None of the values below was calculated or measured; each is a machine-learned estimate of what the named method would yield. Some random noise has been added.

In estimated r2SCAN, the work of adhesion (energy per area to part the interface into relaxed surfaces, leaving the impurity where the energy is lower) associated with CoSi2(110) (fluorite structure) coated with In(101), with 1.0e15 N atoms per square centimetre at the boundary (remark: not checked against measurements) is about 0.9 J/m2.
For reference, the estimated r2SCAN impurity-modified work of separation for Ca(111) deposited over 6.2 P atoms per square nanometre on Al-ended Ti2AlC(0001) (211 MAX structure) (remark: not checked against measurements) is 1.74 J/m2.
For the relaxed work of separation for the Pd(001)/BaO-ended BaTiO3(001) (cubic perovskite structure) interface after the addition of a sheet density of 1.1e15 Ti atoms per cm² (remark: not checked against measurements), the estimated r2SCAN value is 1.6 J/m2.
Modelling Ir(111) on MoB2(01-12) (rhombohedral MoB2 structure) with C impurities at 9.3e14 cm⁻² where the two meet (remark: not checked against measurements) with estimated r2SCAN, one finds that the relaxed film-substrate work of separation is 3.56 J/m2.
Estimated r2SCAN predicts the relaxed work of separation (cost per unit area of detaching the film, with the impurity on the more favourable face) for a layer of Cu(111) on a substrate of MoB2(10-14) (rhombohedral MoB2 structure) with 12.8 S atoms per square nanometre sandwiched between them (remark: not checked against measurements) to be about 0.7 J/m².
Using estimated r2SCAN+rVV10, we find that the film-substrate work of separation (including relaxation, with the impurity remaining on the surface where it is more stable) for Ag(111)/NiSi2(111) (fluorite structure) with an amount of Mg equivalent to 3/4 ML between film and substrate (remark: this method has passed no lab check, and failed one on pairs that react) is about 2.1 J/m².
Within the estimated r2SCAN+rVV10 approximation, the work of adhesion (energy per area to part the interface into relaxed surfaces, leaving the impurity where the energy is lower) for an interface holding an amount of F equivalent to 0.85 ML between Mg(0001) and FeB-type TiB(101) (remark: this method has passed no lab check, and failed one on pairs that react) takes the value about 1.9 J/m².
For X1 oxyorthosilicate-type La2SiO5(-101) coated with V(110), with Cr at 4.1 atoms per nm² at the boundary (remark: this method failed a lab check: a work of adhesion's change between two substrates), estimated r2SCAN+rVV10 gives the film-substrate work of separation (including relaxation, with the impurity remaining on the surface where it is more stable) as about 1.39 J/m².
We report the estimated r2SCAN+rVV10 relaxed separation energy per unit area for Cr(110) in contact with α-MoB-type WB(112) across an interface containing 2.6 C atoms per square nanometre (remark: this method has passed no lab check, and failed one on pairs that react) as 3.78 J/m2.
With the estimated r2SCAN+rVV10 functional, the relaxed work of separation for W(110) on niobium monoxide-type NbO(110) with Cl at an areal density of 12.0 nm^-2 where the two meet (remark: this method has passed no lab check, and failed one on pairs that react) works out to 1.98 J/m2.
Estimated r2SCAN+rVV10 predicts the relaxed separation energy per unit area for Ag(111) on Ta-ended TaN(0001) (ε-TaN structure) with S impurities at 5.4e14 cm⁻² trapped beneath the film (remark: this method has passed no lab check, and failed one on pairs that react) to be about 0.87 J/m2.
With the estimated r2SCAN+rVV10 functional, the film-substrate work of separation (including relaxation, with the impurity remaining on the surface where it is more stable) for RuSi(110) (caesium chloride structure) coated with TiN(001), with 0.38 ML of Cl at the boundary (remark: this method has passed no lab check, and failed one on pairs that react) works out to about 1.11 J/m2.
Evaluating the relaxed adhesion energy (work per area to split the interface, minimized over which surface keeps the impurity) for Mo-ended Mo3Si(110) (A15 structure) coated with TiN(001), with Al at a coverage of 0.54 ML at the boundary (remark: not checked against measurements) with estimated r2SCAN gives about 0.9 J/m².
The predicted impurity-modified work of separation for the Ir(001)/rutile-type RuO2(110) stack with Zr impurities at 7.7e14 cm⁻² between the layers (remark: this method has passed no lab check, and failed one on pairs that react), using estimated r2SCAN+rVV10, is 4.03 J/m2.
For AgMg(110)/MoB2(10-14) (rhombohedral MoB2 structure) with N at a coverage of 0.17 ML between film and substrate (remark: this method has passed no lab check, and failed one on pairs that react), estimated r2SCAN+rVV10 gives the relaxed work of adhesion as about 2.37 J/m².
Applied to an overlayer of Bi(0001) on anti-CdI2-type Ta2C(01-12) with N at a coverage of 0.75 ML at the buried interface (remark: not checked against measurements), estimated r2SCAN gives the relaxed separation work as about 0.72 J/m2.
Property: relaxed separation energy per unit area; system: AgMg(110) on N-ended ε-Fe2N-type Ta2N(11-21) with 5.9e14 S atoms per square centimetre trapped beneath the film (remark: not checked against measurements); estimated r2SCAN value: 0.97 J/m².
For reference, the estimated r2SCAN relaxed interfacial work of separation for Bi(0001) on B-ended HfB2(0001) (aluminium diboride structure) with P at 10.0 atoms per nm² where the two meet (remark: not checked against measurements) is about 0.1 J/m2.
